Estimates, from a fitted model

# ML-estimated bulk modulus [gigapascals]; ML-estimated volume per atom [Å³]
CdSiSbAs: 64 26
LiRhSe$_2$ (#166): 62 17.9
V$_{0.873}$Rb$_{0.097}$Sb$_2$: 72 22
Bi$_{0.4}$La$_{1.6}$Te$_3$: 52 33
SrMgSi$_2$O$_6$: 104 11.6
Ti$_{0.85}$Zr$_{0.15}$: 101 18.4
TaSiAu: 192 15.8
V3BO9: 42.4 13.0